amorphous Si84Al16 oxynitride with 61% N; ML-r2SCAN (remark: a learned potential made the glass); total dielectric constant (electronic + ionic): 7.39